* Ni<sub>23</sub>Ge<sub>6</sub>Se<sub>4</sub> (Amm2): ML-r2SCAN+rVV10 interband ε2 (0.75 eV) 52
* C<sub>6</sub>H<sub>4</sub>N<sub>3</sub>NaO<sub>3</sub>S (P2<sub>1</sub>/c): ML-r2SCAN+SOC valence spin splitting coefficient α 0.0000 eV Å